Surrogate-model predictions

estimated HSE gives the Al<sub>i</sub>-In<sub>Al</sub> associate in AlN a complex binding energy (isolated defects minus complex) for (In<sub>Al</sub>-Al<sub>i</sub>)<sup>+3</sup> from In<sub>Al</sub><sup>0</sup> + Al<sub>i</sub><sup>+3</sup> of 0.16 eV.
ML-estimated HSE predicts that the Nb<sub>Hf</sub>-Be<sub>Hf</sub> associate in monoclinic HfO<sub>2</sub> has a complex binding energy (isolated defects minus complex) for (Be<sub>Hf</sub>-Nb<sub>Hf</sub>)<sup>-1</sup> from Be<sub>Hf</sub><sup>-2</sup> + Nb<sub>Hf</sub><sup>+1</sup> of 0.78 eV.
ML-estimated HSE predicts that the Ni<sub>i</sub>-Nb<sub>Zr</sub> associate in monoclinic ZrO<sub>2</sub> [P2<sub>1</sub>/c] has a complex binding energy (isolated defects minus complex) for Fermi level at the host's own trapped hole's level of -0.46 eV.
ML-HSE gives the K<sub>i</sub>-W<sub>La</sub> associate in hexagonal La<sub>2</sub>O<sub>3</sub> a complex binding energy (isolated defects minus complex) for (W<sub>La</sub>-K<sub>i</sub>)<sup>+1</sup> from W<sub>La</sub><sup>0</sup> + K<sub>i</sub><sup>+1</sup> of 0.34 eV.
estimated HSE predicts that the Te<sub>N</sub>-Al<sub>Ga</sub> associate in GaN has a complex binding energy (isolated defects minus complex) for (Al<sub>Ga</sub>-Te<sub>N</sub>)<sup>+2</sup> from Al<sub>Ga</sub><sup>0</sup> + Te<sub>N</sub><sup>+2</sup> of 0.04 eV.
ML-estimated HSE predicts that Cd on Si's site next to N on Si's site in diamond cubic Si [Fd-3m] has a complex binding energy (isolated defects minus complex) for p-type limit, E<sub>F</sub> = E<sub>v</sub> of 1.58 eV.
surrogate HSE predicts that the Hf<sub>C</sub>-Al<sub>C</sub> associate in 4H-SiC has a complex binding energy (isolated defects minus complex) for E<sub>F</sub> = E<sub>v</sub> + E<sub>g</sub>/2 of 0.71 eV.
ML-HSE gives the V<sub>Si</sub>-Lu<sub>Si</sub> associate in α-quartz SiO<sub>2</sub> [P3<sub>2</sub>21] a complex binding energy (isolated defects minus complex) for (Lu<sub>Si</sub>-V<sub>Si</sub>)<sup>0</sup> from Lu<sub>Si</sub><sup>0</sup> + V<sub>Si</sub><sup>0</sup> of 3.47 eV.
ML-estimated HSE gives Fe on Al's site next to Ga on Al's site in alpha-Al2O3 [R-3c] a complex binding energy (isolated defects minus complex) for (Fe<sub>Al</sub>-Ga<sub>Al</sub>)<sup>+1</sup> from Fe<sub>Al</sub><sup>+1</sup> + Ga<sub>Al</sub><sup>0</sup> of 0.05 eV.
ML-estimated HSE predicts that the N<sub>i</sub>-N<sub>O</sub> associate in alpha-SnO [P4/nmm] has a complex binding energy (isolated defects minus complex) for p-type limit, E<sub>F</sub> = E<sub>v</sub> of 1.05 eV.
ML-HSE predicts that In on W's site next to interstitial Na in 2H-WS2 [P63/mmc] has a complex binding energy (isolated defects minus complex) for E<sub>F</sub> = E<sub>v</sub> + E<sub>g</sub>/2 of 0.88 eV.
ML-predicted HSE gives the Mn<sub>i</sub>-Cd<sub>W</sub> associate in 2H-WSe<sub>2</sub> [P6<sub>3</sub>/mmc] a complex binding energy (isolated defects minus complex) for (Cd<sub>W</sub>-Mn<sub>i</sub>)<sup>+1</sup> from Cd<sub>W</sub><sup>-1</sup> + Mn<sub>i</sub><sup>+2</sup> of 2.28 eV.